Estimated by a model fitted to DFT

We ran ML-predicted HSE06 on a nearest-neighbor P(Ga)–N(O) pair in monoclinic gallia and found that its binding energy of the complex ((N(O)-P(Ga))[3+] formed from N(O)[+] + P(Ga)[2+], isolated defects minus complex) is -0.61 eV.
When Ge on In's site next to I on O's site in bixbyite In2O3 (Ia-3) is calculated with surrogate HSE06, the binding energy of the complex ((Ge(In)-I(O))[4+] formed from Ge(In)[+] + I(O)[3+], isolated defects minus complex) is -0.67 eV.